Surrogate-model predictions

surrogate r²SCAN+rVV10 gives the tetragonal BaSe3(001)/α-CdP2(100) interface a work of separation of 0.56 J/m2.
surrogate r²SCAN+rVV10 gives the trigonal HfSe2(0001)/orthorhombic K2Se3(110) interface a work of separation of 0.26 J/m2.